Machine-learning estimates, not calculations

formula, functional, remark, work of separation [J/m²]
tetragonal Ti5Se4(110)/cubic MgTe2(100) junction, ML-estimated r²SCAN+rVV10, this method failed a lab check: work of separation, 0.47
cubic Cu3NbS4(110)/orthorhombic RuAs2(010) junction, ML-estimated r²SCAN+rVV10, -, 1.03
tetragonal FePt(101)/tetragonal MgF2(101) junction, ML-estimated r²SCAN+rVV10, this method failed a lab check: work of separation, 1.12
tetragonal In(101)/orthorhombic Ir2Si(100) junction, ML-estimated r²SCAN+rVV10, -, 3.26